Properties predicted by machine learning for materials that may not exist.

Calculations on amorphous B$_2$O$_3$-SiO$_2$-ZnO-Al$_2$O$_3$ (molar ratio 27.7:48.6:16.2:7.4) with ML-r2SCAN with HSE06's shift (remark: a learned potential made the glass; this method failed a lab check) yield an estimated E$_{Tauc}$ of 6.01 eV. Calculations on amorphous Al$_{0.6}$Hf$_{0.4}$O$_{0.68}$N$_{0.68}$ with ML-r2SCAN with HSE06's shift (remark: a learned potential made the glass; this method failed a lab check) yield an estimated E$_{Tauc}$ of 3.78 eV. Calculations on amorphous Zr$_{0.53}$Si$_{0.2}$Hf$_{0.17}$Ba$_{0.1}$O$_{1.18}$N$_{0.48}$ with ML-r2SCAN with HSE06's shift (remark: a learned potential made the glass; this method failed a lab check) yield an estimated E$_{Tauc}$ of 3.68 eV. With ML-r2SCAN with HSE06's shift, we obtain for amorphous Zn63La37 oxide (remark: a learned potential made the glass; this method failed a lab check) an estimated E$_{Tauc}$ of 3.43 eV. Calculations on amorphous Hf$_{0.54}$Si$_{0.46}$O$_{1.04}$N$_{0.64}$ with ML-r2SCAN with HSE06's shift (remark: a learned potential made the glass; this method failed a lab check) yield an estimated E$_{Tauc}$ of 4.00 eV. With ML-r2SCAN with HSE06's shift, we obtain for amorphous In48Ba25Al18Sn9 oxide (remark: a learned potential made the glass; this method failed a lab check) an estimated E$_{Tauc}$ of 2.89 eV. With ML-r2SCAN with HSE06's shift, we obtain for amorphous Co57Zn28Si15 oxide (remark: a learned potential made the glass; this method failed a lab check) an estimated E$_{Tauc}$ of 3.77 eV. Calculations on amorphous Ga$_{0.91}$P$_{0.09}$O$_{0.45}$N$_{0.76}$ with ML-r2SCAN with HSE06's shift (remark: a learned potential made the glass; this method failed a lab check) yield an estimated E$_{Tauc}$ of 2.85 eV.